Surrogate-model predictions

compound  symmetry  case  method  result
bixbyite In2O3  Ia-3  Mo on In's site next to interstitial Cr  estimated HSE06  binding energy associated with Mo_In(+1) + Cr_i(+1) → Mo_In–Cr_i(+2) 0.34 eV
silicon  -  nearest-neighbor pair of substitutional phosphorus on the silicon sublattice and substitutional germanium on the silicon sublattice  estimated HSE06  pair binding energy (Ge_Si(0) + P_Si(+1) → Ge_Si–P_Si(+1)) -0.01 eV
4H-SiC  -  S atom occupying a C site next to Zn in place of one Si atom  surrogate HSE06  energy lowering upon pairing, S_C(+2) + Zn_Si(-2) → S_C–Zn_Si(0) 2.76 eV
α-GaN  -  Na occupying one Ga site next to Ca on the Ga sublattice  ML-predicted HSE06  binding energy in the neutral charge state 0.93 eV